Compound; Symmetry; System; Theory; Result
TlOsOBr4; C2/m; (10-1) slab; ML-DFT (r2SCAN); adsorption energy of F by r2SCAN 0.86 eV
Hf3Sc5O8; P6_3/m; (41-50) slab; ML-RPBE; adsorption energy of H by RPBE -0.91 eV
TmPt3In2; P63/mmc; (20-23) surface; ML-DFT (r2SCAN); adsorption energy of H2O by r2SCAN -0.87 eV
SmCuPb; P63mc; (21-30) surface; ML-BEEF-vdW, on RPBE's structures; adsorption energy of Cl by BEEF-vdW -2.74 eV
LaIn3Te4; R-3m; (01-18) surface; ML-RPBE; adsorption energy of C by RPBE 4.47 eV
Ba3CrO6; Cmc2_1; (110) slab; an ML model of the study of adsorption in HSE06+D4 (starting from r2SCAN's structures); adsorption energy of H by HSE06+D4 -1.64 eV
Sr2MoRuO6; Pm-3m; (100) slab; ML-DFT (r2SCAN); adsorption energy of S by r2SCAN -1.62 eV
Pd3Au2B; Cmcm; (010) surface; ML-RPBE; adsorption energy of OH by RPBE 0.78 eV
La11CoGe2; P1; (010) slab; ML-DFT (r2SCAN); adsorption energy of OOH by r2SCAN 1.08 eV
Cr2Pd2C; R-3m; (01-12) slab; an ML model of the study of adsorption in HSE06 (starting from r2SCAN+rVV10's structures); adsorption energy of H by HSE06 -0.68 eV
MnTi4O10; I41/a; (211) surface; an ML model of the study of adsorption in HSE06 (starting from r2SCAN's structures); adsorption energy of NH3 by HSE06 -1.42 eV
TaTi2V4Hg2B12; Pm; (010) slab; an ML model of the study of adsorption in HSE06+D4 (starting from r2SCAN's structures); adsorption energy of O by HSE06+D4 1.67 eV
Sc3Ti6Nb2Zn10; P4mm; (110) surface; an ML model of the study of adsorption in HSE06 (starting from r2SCAN's structures); adsorption energy of O by HSE06 -3.11 eV
CuCo5; C2/m; (11-2) surface; ML-RPBE; adsorption energy of OH by RPBE -0.12 eV
La3Zn2Al; P4/mmm; (103) slab; ML-RPBE; adsorption energy of N by RPBE -1.48 eV
Fe2N; P-1; (010) slab; an ML model of the study of adsorption in HSE06 (starting from r2SCAN's structures); adsorption energy of O by HSE06 0.37 eV